Ga3In3BaSe7 (space group #123), In vacancy
functional: ML-HSE
remark: further charges may be stable
(0/-) level relative to the valence band maximum: 0.02 eV

Pd3Ta2Se8 (space group #55), Cl-for-Se substitution
functional: ML-HSE
remark: further charges may be stable
(0/-) level relative to the valence band maximum: 1.20 eV